Calculated results with some random noise added

## 4H-SiC, N at a C site next to O at a C site
approximate HSE06 results
thermodynamic charge transition level (+2/+1) from the valence band: 1.47 eV

## β-Ga2O3, complex of C substituting for O and a Ga_i interstitial
approximate HSE06 results
remark: C_O–Ga_i(+6) may not be converged
transition level above valence band (+6/+3): 1.85 eV

## wurtzite GaN [P63mc], complex of C at a site normally held by Ga and the B_Ga substitutional defect at nearest-neighbour separation
approximate HSE06 results
+2/+1 ionization level above the VBM: 0.51 eV

## wurtzite ZnO [P63mc], Sn_Zn substitutional defect next to substitutional Sn on the Zn site
approximate HSE06 results
remark: Sn_Zn–Sn_Zn(+4) may not be converged
(+4/+2) level measured from the valence band maximum: 1.7 eV

## 3C-GaP, O at a site normally held by P next to a single Te atom replacing P
approximate HSE06 results
remark: the host may rearrange around O_P–Te_P(0)
ε(+2/0) referenced to the valence band edge: 0.8 eV

## polar orthorhombic HfO2, nearest-neighbour pair of the Sr_Hf substitutional defect and substitutional Sr on the Hf site
approximate HSE06 results
thermodynamic -1/-2 level above the valence band: 0.71 eV

## HfSiO4 [I41/amd], first-neighbour pair formed by a vacant O site and a vacancy on the Si sublattice
approximate HSE06 results
remark: the host may rearrange around v_O–v_Si(-4); v_O–v_Si(-4) may not be converged; v_O–v_Si can rearrange into a lower defect
ε(-3/-4) − E_V: 6.23 eV

## hexagonal BN, B on N's site
approximate HSE06 results
remark: B_N(+1) may not be converged
E(+1/0) − E_VBM: -0.11 eV

## hexagonal La2O3, silicon replacing a lanthanum atom next to zirconium replacing a lanthanum atom
approximate HSE06 results
remark: the host may rearrange around Si_La–Zr_La(0)
+2/0 ionization level above the VBM: 4.42 eV

## α-SnO, Ga occupying one Sn site adjacent to Y on the Sn sublattice
approximate HSE06 results
thermodynamic +2/0 level above the valence band: 0.01 eV

## monoclinic ZrO2 [P21/c], substitutional Nb on the Zr site paired with the V_O defect at nearest-neighbour distance
approximate HSE06 results
location of ε(0/-1) above the valence band edge: 4.59 eV

## HfZrO4 [Pc], single Si atom replacing Hf and W substituting for Hf on neighbouring sites, an ordered alloy
approximate HSE06 results
remark: some electrons of Si_Hf–W_Hf(-3) may be the host's own; some electrons of Si_Hf–W_Hf(-6) may be the host's own; Si_Hf–W_Hf(-6) may not be converged; the host may rearrange around Si_Hf–W_Hf(-6)
-3/-6 ionization level above the VBM: 5.05 eV

## zinc-blende GaAs, 1NN complex of one Ga atom in place of a host As atom with one H atom in an interstitial position
approximate HSE06 results
transition level above valence band (+1/0): -0.03 eV

## anatase TiO2 [I41/amd], N on O's site next to interstitial H
approximate HSE06 results
remark: N_O–H_i(+6) may not be converged
position of the +6/0 level above the VBM: 1.79 eV

## cubic Y2O3 [Ia-3], oxygen vacancy
approximate HSE06 results
+2/+1 level relative to the VBM: 3.02 eV

## α-quartz SiO2, F substituting for O paired with substitutional As on the Si site at nearest-neighbour distance
approximate HSE06 results
transition level above valence band (0/-2): 7.1 eV

## alpha-Al2O3, empty O lattice site adjacent to Y substituting for Al
approximate HSE06 results
remark: a lower state of Y_Al–v_O(+3) may be missing
thermodynamic charge transition level (+3/+2) from the valence band: 0.14 eV

## tetragonal GeO2, Si_Ge-V_Ge complex
approximate HSE06 results
remark: Si_Ge–v_Ge(+2) can rearrange into a lower defect; the host may rearrange around Si_Ge–v_Ge(0); Si_Ge–v_Ge can rearrange into a lower defect
ε(+2/0) above the valence band maximum: 0.28 eV

## wurtzite BeO, 1NN complex of the V_Be defect with the Be vacancy
approximate HSE06 results
remark: v_Be–v_Be can rearrange into a lower defect
0/-1 ionization level above the VBM: 1.44 eV

## germanium, nearest-neighbor pair of an indium atom occupying a germanium site and gallium on the germanium site
approximate HSE06 results
transition level above valence band (-1/-2): 0.16 eV

## bixbyite In2O3 [Ia-3], O vacancy
approximate HSE06 results
thermodynamic +2/+1 level above the valence band: 2.39 eV